Estimated by a model fitted to DFT

compound; symmetry; case; functional; result
4H-SiC; P63mc; Sc on C's site next to Sc on Si's site; ML-estimated hybrid DFT (HSE06); pairing energy for Sc_{C}²⁺ + Sc_{Si}⁻ -> (Sc_{C}–Sc_{Si})⁺ (positive = bound) 1.87 eV
MgO (magnesium oxide); -; Ga_{Mg}–Fe_{Mg} complex; ML-estimated hybrid DFT (HSE06); pairing energy for Fe_{Mg}⁰ + Ga_{Mg}⁻ -> (Fe_{Mg}–Ga_{Mg})⁻ (positive = bound) 0.44 eV
baddeleyite-type hafnia; -; Re_{Hf}–C_{O} complex; ML-predicted hybrid DFT (HSE06); pairing energy for C_{O}²⁻ + Re_{Hf}⁰ -> (C_{O}–Re_{Hf})²⁻ (positive = bound) 0.81 eV
BN; F-43m; C on B's site next to Zn on B's site; surrogate hybrid DFT (HSE06); pairing energy for Fermi energy at mid-gap (positive = bound) 1.07 eV
monoclinic zirconium dioxide; P21/c, no. 14; W_{Zr}–Sr_{Zr} complex; ML-hybrid DFT (HSE06); pairing energy for Sr_{Zr}²⁻ + W_{Zr}²⁺ -> (Sr_{Zr}–W_{Zr})⁰ (positive = bound) 1.13 eV
ceria (cerium dioxide); -; W_{Ce}–N_{O} complex; ML-predicted hybrid DFT (HSE06); pairing energy for N_{O}⁻ + W_{Ce}⁺ -> (N_{O}–W_{Ce})⁰ (positive = bound) 0.89 eV
tetragonal SrTiO3; I4/mcm; Re on Ti's site next to interstitial K; ML-predicted hybrid DFT (HSE06); pairing energy for neutral pair from neutral constituents (positive = bound) 0.09 eV
GaN (gallium nitride); -; Cu_{Ga}–C_{Ga} complex; surrogate hybrid DFT (HSE06); pairing energy for C_{Ga}⁺ + Cu_{Ga}⁰ -> (C_{Ga}–Cu_{Ga})⁺ (positive = bound) 1.09 eV